# A fitted model's guesses for known or invented materials (not simulated directly)

AgFe₄Pd₂AuO₈ in Pmmm, No. 47
functional: ML-DFT-HSE06
predicted band gap: 1.23 eV

CsHoZnSe₃ in Cmcm, No. 63
functional: ML-DFT-HSE06
remark: 4f levels left out
predicted band gap: 3.09 eV

AuIn₅Se₄S₄ in Cmm2, No. 35
functional: ML-DD-r2SCANH with spin-orbit coupling
predicted band gap: 1.45 eV

ZnSb₁₅Te₇ClO₃₁ in R-3, No. 148
functional: ML-HSEsol
predicted band gap: 3.56 eV